ML estimates for materials that may not exist

When non-crystalline La<sub>26.2</sub>Si<sub>7.3</sub>Sc<sub>5</sub>O<sub>61.5</sub> is calculated with ML-r²SCAN (remark: a learned potential made the glass), the energy of formation (E<sub>form</sub>) is -3.47 eV atom⁻¹.